Machine-learning estimates, not calculations

zinc-blende ZnSe (F-43m), Sn on Zn's site next to interstitial H by ML-estimated HSE06 => E_bind (positive = bound) for neutral pair from neutral constituents 1.1 eV
hexagonal La₂O₃, P–vacancy pair moving on the O sublattice, q=+1 by surrogate r2SCAN => migration barrier 1 eV